Machine-learning estimates, not calculations

## GaN (gallium nitride), Sn-on-Ga substitution adjacent to an interstitial Be atom
ML-estimated hybrid DFT (HSE06) results
E_bind (Sn_Ga^+ + Be_i^2+ + 2 e⁻ ⇌ (Sn_Ga–Be_i)^+, > 0 is attractive): 0.06 eV